formula	functional	remark	volumetric mass density [g/cm³]
amorphous Nb18.5Ti8.2Zr3.6O69.7	ML-r²SCAN+rVV10	a learned potential made the glass	4.41
amorphous Zr22.3Lu6.4La5.7Hf1.1O64.7	ML-r²SCAN+rVV10	a learned potential made the glass	6.37